Estimates, from a fitted model

For each compound: ML-estimated volume per atom [Å³]; ML-estimated polycrystalline bulk modulus [GPa]; ML-estimated thermal conductivity k [W/(m K)]; ML-estimated Debye temperature [kelvin]; ML-estimated thermal expansion coefficient [10⁻⁶/K]
Rh2SrSi2 | 17.61 92 33.4 353 12
Li1.6Cs2.4K2CuSi2O8 | 16.49 45.0 1.32 297 17
Ba0.5NdCu0.5Mo2O8 | 14.78 76 1.58 339 8
FeCu4AsPbS6 | 19.22 62 1.17 256 10
Y5Lu24 (I-43m) | 30.0 46.0 11.3 180 10
Sb0.85Ga0.15 | 29.6 41.1 8.3 206 13
K2VAgS0.7Se3.3 | 28.3 19.4 0.62 163 26
MgS2Cl2O6 | 16.53 21.4 2.22 311 24